compound	symmetry	functional	estimated band gap [eV]
LiThInHg2Pd2S8	No. 31	ML-r2SCAN+rVV10	0.66